Estimates from a network trained on simulations for known or invented materials:

Pd5B2/Ga2AsSb(001) Schottky junction by ML-r2SCAN with HSE06 band edges (remark: this method failed a lab check) => n-type Schottky barrier 0.19 eV